Estimates for ideal, clean interfaces

film of tetragonal CuInSe$_{2}$(101) on orthorhombic SrGa$_{2}$Te$_{4}$(110) | ML-estimated r²SCAN+rVV10 | work of separation per unit area 0.5 J m⁻²
P4/mbm Nb3Si2(100) on Im-3m Li(110) | ML-estimated r²SCAN+rVV10 | work of separation per unit area 2.2 J m⁻²
film of hexagonal Dy(0001) on tetragonal Li$_{2}$CN$_{2}$(101) | ML-estimated r²SCAN+rVV10 (remark: this method failed a lab check: work of separation) | work of separation per unit area 0.8 J m⁻²
Pt(111) on LiF(110) (rock salt structure) | ML-estimated r²SCAN+rVV10 (remark: this method failed a lab check: a work of adhesion's change between two substrates) | interface separation energy 0.6 J m⁻²
film of tetragonal CuAu(110) on monoclinic TaS$_{3}$(10$\bar{2}$) | ML-estimated r²SCAN+rVV10 | work of separation per unit area 0.8 J m⁻²
film of C15 LuIr$_{2}$(100) on bcc Ra(100) | ML-estimated r²SCAN+rVV10 | work of separation per unit area 2.5 J m⁻²
film of rhombohedral Ni$_{3}$C(10$\bar{1}$4) on fcc Au(110) | ML-estimated r²SCAN+rVV10 | work of separation per unit area 3.3 J m⁻²
film of hexagonal Ti$_{2}$GaC(0001) on CsCl-type YbIn(111) | ML-estimated r²SCAN+rVV10 | work of separation per unit area 3 J m⁻²
I4/m Zr5Te4(100) on Pnma Ni2Si(001) | ML-estimated r²SCAN+rVV10 | work of separation per unit area 1.9 J m⁻²
film of hexagonal NiSb(0001) on L12 NbRh$_{3}$(110) | ML-estimated r²SCAN+rVV10 | work of separation per unit area 4.2 J m⁻²
CuPd(110) on Mo-ended MoB2(0001) (rhombohedral MoB2 structure) | ML-estimated r²SCAN+rVV10 (remark: this method has passed no lab check, and failed one on pairs that react) | interface separation energy 4.3 J m⁻²
film of tetragonal NbP(001) on β-W(100) | ML-estimated r²SCAN+rVV10 | work of separation per unit area 4.8 J m⁻²